Learned estimates of DFT results for known or invented materials (not calculations)

SrCa₃AgSe₂O₁₁ (C2/m) | ML-DFT (r2SCAN) (remark: without LO-TO splitting) | ω_max(Γ) 785 cm^-1
Ag₂In₂TiS₄ (P4₂/mcm) | ML-hybrid DFT (HSE06) | predicted E_g 1.5 eV
(112̄0) BiCuSe₂ surface (P3m1) | ML-r2SCAN+rVV10 | vacuum work function 4.6 eV
a-P-Si-O (cation ratio P:Si = 63:37) | ML-r2SCAN+rVV10 (remark: a learned potential made the glass) | density 2.4 g/cm3
W(110) deposited on Ga₂O₃(010) (β-gallia structure) | ML-r2SCAN+rVV10 with HSE06 band edges | Schottky barrier Φ_n 0.6 eV
Ru(0001)–1L GaTe interface | ML-r2SCAN+rVV10 with HSE06 band edges (remark: this method failed a lab check) | Schottky barrier Φ_n 0.7 eV
Ca₄Ta₂O₉ (P6₃/m), Li_Ca, in the growth regime where the defect forms most readily | ML-r2SCAN with HSE06 band edges (remark: further charges may be stable) | formation energy (E_F = E_g/2) 0.1 eV
amorphous aluminum-nitrogen-oxygen (38 at.% Al, 51 at.% N and 11 at.% O, 2.878 g/cc) | ML-r2SCAN+rVV10 (remark: a learned potential made the glass) | elastic modulus (E) 307 GPa
Sr7Zn7P8OF14 (C2/m) | ML-DFT (r2SCAN) | electron effective mass 0.7 mₑ
(101) Nb₇N₈ surface (P1̄) | ML-DFT (PBEsol) | vacuum work function 3.3 eV
ReTcH₂O₈ (P2₁) | ML-TASK | predicted E_g 3.8 eV
(103) Na₂La₂Ti₂SiO₁₀ surface (I4/mmm) | ML-DFT (r2SCAN) | specific surface energy 1.2 J m⁻²
RbK2AlAs2 (Ibam) | ML-r2SCAN+rVV10 | hole effective mass 1.4 mₑ
Ba₂CoSn₃F₂₀ (P1) | ML-hybrid DFT (HSE06) | predicted E_g 3.5 eV
H solute in Al at 450 K | ML-DFT (r2SCAN) | ΔG_seg at grain boundaries -0.2 eV
a-Si₂₀.₉Al₁₇.₈O₄₆.₅N₁₄.₇ | an ML model of a learned potential | density 2.7 g/cm3